Estimates for ideal, clean interfaces

ML-r2SCAN+rVV10 gives η′-Cu6Sn5(110)/tetragonal yttrium tetraboride (110) a work of separation per unit area of 2.6 J/m2.

ML-r2SCAN+rVV10 gives rutile iridium oxide (100)/trigonal magnesium bromide (0001) (remark: this method failed a lab check: work of separation) a work of separation per unit area of 0.4 J/m2.

ML-r2SCAN+rVV10 gives α-Al(110)/cubic PtSn2(111) a work of separation per unit area of 1.5 J/m2.

ML-r2SCAN+rVV10 predicts that cubic lanthanum(100)/hexagonal magnesium(0001) has a work of separation per unit area of 1.4 J/m2.

ML-r2SCAN+rVV10 gives orthorhombic Nb3B4(001)/fluorite-type radium fluoride (111) (remark: this method failed a lab check: work of separation) a work of separation per unit area of 0.8 J/m2.

ML-r2SCAN+rVV10 predicts that rhombohedral calcium cyanamide (01-12)/orthorhombic barium iodide (001) has a work of separation per unit area of 0.4 J/m2.

ML-r2SCAN+rVV10 gives bcc chromium(100)/rhombohedral LiPb(11-20) a work of separation per unit area of 1.8 J/m2.

ML-r2SCAN+rVV10 gives fcc gold(110)/orthorhombic silver selenate (011) (remark: this method failed a lab check: work of separation) a work of separation per unit area of 1.2 J/m2.